Surrogate-model predictions

Calculations on vacancy-mediated O diffusion on the C sublattice in cubic C (Fd$\bar{3}$m, No. 227) (diamond-cubic, neutral charge state) with estimated r2SCAN yield a migration barrier of 6.14 eV.

Calculations on vacancy-mediated Fe diffusion on the C sublattice in cubic SiC (F$\bar{4}$3m, No. 216) (3C, 2+ charge state) with ML-r2SCAN yield a migration barrier of 5.85 eV.